RhCu3 (Pm-3m), (110) surface by ML-DFT (r2SCAN) → work function 4.66 eV
Al1 Mg1 Rh2(001) surface (I4/mmm, no. 139) by ML-DFT (r2SCAN) → work function 3.64 eV
In1 Ru1 Sr4(1-10) surface (P-1, no. 2) by ML-DFT (r2SCAN) → work function 2.62 eV
N1 Ti6 Zr2(02-21) surface (P-3m1, no. 164) by ML-DFT (r2SCAN) → work function 3.75 eV
I1 O2 Rh6(010) surface (Cm, no. 8) by ML-DFT (r2SCAN) → work function 4.67 eV
Lu3 Sb2 Se1(10-13) surface (P-3m1, no. 164) by ML-DFT (r2SCAN) → work function 3.37 eV
Ag8 Mn4 S3 Se21 Y8(001) surface (C2/m, no. 12) by ML-DFT (r2SCAN) → work function 5.64 eV
B11 Cu1 Zr6(10-11) surface (P-62m, no. 189) by ML-DFT (r2SCAN) → work function 3.77 eV